Machine-learning estimates for real and hypothetical materials.

ML-r2SCAN run on amorphous yttrium tantalum hafnium zirconium oxynitride (Ta/(Y+Ta+Hf+Zr) = 0.22, Hf/(Y+Ta+Hf+Zr) = 0.12, Zr/(Y+Ta+Hf+Zr) = 0.1, N/(N+O) = 0.5) (remark: a learned potential made the glass) finished: ε(0) = 23.0
ML-r2SCAN run on amorphous La60Bi36Zr4 oxide (remark: a learned potential made the glass) finished: ε(0) = 23.5
ML-r2SCAN run on amorphous Zn56Ga35Fe9 oxide (remark: a learned potential made the glass) finished: ε(0) = 12.4
ML-r2SCAN run on amorphous Hf0.44Ti0.31Y0.25O1.88 (remark: a learned potential made the glass) finished: ε(0) = 21.7
ML-r2SCAN run on amorphous Sn0.36Ti0.29In0.26Zn0.09O1.78 (remark: a learned potential made the glass) finished: ε(0) = 17.9
ML-r2SCAN run on amorphous Ag25Ge14Bi42Se19 (remark: a learned potential made the glass) finished: ε(0) = 31.1
ML-r2SCAN run on amorphous Zr0.35Nb0.36La0.29O2.03 (remark: a learned potential made the glass) finished: ε(0) = 23.5
ML-r2SCAN run on amorphous Ge19As14Se54Te13 (remark: a learned potential made the glass) finished: ε(0) = 10.6
ML-r2SCAN run on amorphous Hf63Zr30Ge7 oxide (remark: a learned potential made the glass) finished: ε(0) = 19.7
ML-r2SCAN run on amorphous In0.77Zn0.11Sn0.06W0.06O1.56 (remark: a learned potential made the glass) finished: ε(0) = 16.8
ML-r2SCAN run on amorphous boron-carbon-nitrogen-hydrogen (23 at.% B, 12 at.% C, 36 at.% N and 29 at.% H, 1.753 g/cc) (remark: a learned potential made the glass) finished: ε(0) = 4.58
ML-r2SCAN run on amorphous Na16B11.7Si8.2Zr7.4O56.7 (remark: a learned potential made the glass) finished: ε(0) = 7.7
ML-r2SCAN run on amorphous aluminum hafnium silicon strontium oxynitride (Hf/(Al+Hf+Si+Sr) = 0.24, Si/(Al+Hf+Si+Sr) = 0.23, Sr/(Al+Hf+Si+Sr) = 0.14, N/(N+O) = 0.22) (remark: a learned potential made the glass) finished: ε(0) = 11.2
ML-r2SCAN run on amorphous Zr0.67Hf0.24Mg0.09O1.91 (remark: a learned potential made the glass) finished: ε(0) = 22.2
ML-r2SCAN run on amorphous K78Al14La4Si4 oxide (remark: a learned potential made the glass) finished: ε(0) = 9.7
ML-r2SCAN run on amorphous Zr17.7Hf8.7Y8.3O65.3 (remark: a learned potential made the glass) finished: ε(0) = 21.8
ML-r2SCAN run on amorphous silicon aluminum oxynitride (Al/(Si+Al) = 0.08, N/(N+O) = 0.21) (remark: a learned potential made the glass) finished: ε(0) = 4.91
ML-r2SCAN run on amorphous Al40Nb32Te28 oxide (remark: a learned potential made the glass) finished: ε(0) = 15.0
ML-r2SCAN run on amorphous Sr40Te60 (remark: a learned potential made the glass) finished: ε(0) = 17.2
ML-r2SCAN run on amorphous Al62Sc38 oxide (remark: a learned potential made the glass) finished: ε(0) = 12.6
ML-r2SCAN run on amorphous Sn0.46Al0.32Mg0.22O1.62 (remark: a learned potential made the glass) finished: ε(0) = 12.1
ML-r2SCAN run on amorphous Mo61B39 oxide (remark: a learned potential made the glass) finished: ε(0) = 9.1
ML-r2SCAN run on amorphous Ge0.18Sb0.38Se0.44 (remark: a learned potential made the glass) finished: ε(0) = 25.9
ML-r2SCAN run on amorphous Ga0.28Ge0.07Si0.21Sb0.44 (remark: a learned potential made the glass) finished: ε(0) = 22.5
ML-r2SCAN run on amorphous zirconium silicon lutetium oxynitride (Si/(Zr+Si+Lu) = 0.36, Lu/(Zr+Si+Lu) = 0.1, N/(N+O) = 0.29) (remark: a learned potential made the glass) finished: ε(0) = 17.2
ML-r2SCAN run on amorphous Cu83Nb17 oxide (remark: a learned potential made the glass) finished: ε(0) = 16.8
ML-r2SCAN run on amorphous Ti0.77Pb0.23O1.77 (remark: a learned potential made the glass) finished: ε(0) = 31.1
ML-r2SCAN run on amorphous Ge0.24P0.39Te0.37 (remark: a learned potential made the glass) finished: ε(0) = 22.4
ML-r2SCAN run on amorphous Bi49Zr43Nb8 oxide (remark: a learned potential made the glass) finished: ε(0) = 25.7
ML-r2SCAN run on amorphous Ge23P5Se72 (remark: a learned potential made the glass) finished: ε(0) = 8.0
ML-r2SCAN run on amorphous hafnium aluminum calcium boron oxynitride (Al/(Hf+Al+Ca+B) = 0.29, Ca/(Hf+Al+Ca+B) = 0.14, B/(Hf+Al+Ca+B) = 0.12, N/(N+O) = 0.28) (remark: a learned potential made the glass) finished: ε(0) = 14.9
ML-r2SCAN run on amorphous Al0.45Si0.37Ba0.18O1.59 (remark: a learned potential made the glass) finished: ε(0) = 7.6